monoclinic Cu2ZnSiSe2Co2 (space group C2), Al substitutional on Si | ML-HSE06 (remark: further charges may be stable) | transition level above valence band (0/-1) 0.1 eV
cubic Cu3VS4 (space group P-43m), Co substitutional on vanadium | ML-HSE06 (remark: further charges may be stable) | transition level above valence band (0/-1) 0.6 eV
Na2SiO2(OH)2·4H2O (space group P-1), Ga on Si's site | ML-HSE06 (remark: further charges may be stable) | transition level above valence band (0/-1) 1.5 eV
trigonal KUTaS6 (space group P312), Nb substitutional on U | ML-r2SCAN with HSE06 band edges (remark: further charges may be stable) | transition level above valence band (0/-1) 0.9 eV
orthorhombic CeMgSc10Nb6Sn3O39 (space group Pmm2), Ce on the Mg site | ML-r2SCAN with HSE06 band edges (remark: further charges may be stable) | transition level above valence band (0/-1) 3.4 eV
cubic ordered AlSb0.75As0.25 (space group P-43m), Y substitutional on As | ML-r2SCAN+rVV10 with HSE06 band edges (remark: further charges may be stable) | transition level above valence band (0/-1) 0.6 eV
monoclinic BaSi5O11 (space group P2_1/c), Al substitutional on Si | ML-HSE06 (remark: further charges may be stable) | transition level above valence band (0/-1) 1.1 eV
monoclinic Rb2Li4Ca3P16 (space group C2/m), O substitutional on P | ML-HSE06 (remark: further charges may be stable) | transition level above valence band (0/-1) 1.3 eV